These calculated values have been blurred a little, so none is exact

We ran approximate r2SCAN on Fᵢ migration in bixbyite In₂O₃ (q = -1) and found that its migration barrier (in all three dimensions) is 1.24 eV.